According to ML-r2SCAN, Hf2SeN2 (No. 194) has a shear elastic modulus of 78 GPa. According to ML-r2SCAN, V2ReIr intermetallic (No. 225) has a shear elastic modulus of 138 GPa. According to ML-r2SCAN, Ti2Zn2Ga2Fe4Ge (No. 15) has a shear elastic modulus of 60 GPa. According to ML-r2SCAN, RbAg2PO4 (I-42m) has a shear elastic modulus of 20.2 GPa. According to ML-r2SCAN+D4, Tb14V2CoTe7S4 (No. 164) has a shear elastic modulus of 42.8 GPa. At the ML-r2SCAN level, neodymium gallium oxide (NdGa3O6) (No. 15) shows a shear elastic modulus of 59 GPa. At the ML-r2SCAN level, Yb6Mn22Zn (Immm) shows a shear elastic modulus of 45.6 GPa. According to ML-r2SCAN+U, KFe5O8 (P4332) has a shear elastic modulus of 69 GPa. At the ML-r2SCAN level, CeNdCu2Se4 (Pmmm) shows a shear elastic modulus of 32.7 GPa. At the ML-r2SCAN+D4 level, IrPSe (No. 160) shows a shear elastic modulus of 88 GPa. According to ML-r2SCAN+U, potassium cadmium chromium fluoride (KCd2Cr2F14) (No. 12) has a shear elastic modulus of 14.5 GPa. At the ML-r2SCAN+rVV10 level, YTl2Sb6S2ClO13 (No. 2) shows a shear elastic modulus of 16.4 GPa.